README: all listed values are machine-learned estimates of what the stated method would give and should not be cited as calculations or measurements. Some random noise has been added.

The short answer is that the surrogate HSE06 neutral-pair binding energy (positive when the pair is more stable than its separate neutral parts) for the first-neighbour pair formed by one Zr atom in an interstitial position and the Cr_Hf substitutional defect in HfO2 (P21/c) is about 7.5 eV.
Turning to the O monovacancy and Mn occupying one Ge site side by side in quartz-type GeO2, the surrogate HSE06 pairing energy (isolated neutral defects minus neutral pair, positive if bound) amounts to 2.11 eV.
The value we adopt for the surrogate HSE06 neutral-pair binding energy (positive when the pair is more stable than its separate neutral parts) of substitutional N on the C site in the first coordination shell of Mg on the Si sublattice in 3C-SiC is about 2.7 eV.
Next is monolayer WS2 containing Ga on the W sublattice and Ge on the W sublattice as nearest neighbours, where surrogate HSE06 puts the binding energy (cost of moving the two defects far apart, all species neutral) at 1.4 eV.
The short answer is that the surrogate HSE06 defect binding energy (pair and separate parts all uncharged, positive means bound) for a pair of adjacent defects in InGaZnO4 comprising Cr at an interstitial site and a single B atom replacing Ga is 1.9 eV.
Note on an interstitial Ti atom directly beside the V_O defect in rutile GeO2: pairing energy (isolated neutral defects minus neutral pair, positive if bound) with surrogate HSE06 is 1.8 eV.
Note on θ-Al2O3 containing substitutional As on the Al site and substitutional W on the Al site as nearest neighbours: neutral binding energy (referenced to the two isolated neutral defects, positive if pairing is favoured) with surrogate HSE06 is 1.6 eV.
Next is the nearest-neighbour pair of interstitial F and the Cd_Cu substitutional defect in cuprite Cu2O, where surrogate HSE06 puts the pairing energy (isolated neutral defects minus neutral pair, positive if bound) at 2.4 eV.
The pair binding energy (neutral charge states, negative if unbound) that surrogate HSE06 assigns to the Ti vacancy and Cu substituting for Ti in adjacent positions in the anatase TiO2 lattice is -0.95 eV.
